{"compound": "PtIr3Ga8", "space_group": "Amm2, No. 38", "system": "(211) surface plane", "method": "ML-RPBE", "CO adsorption energy (RPBE) [eV]": -1.4}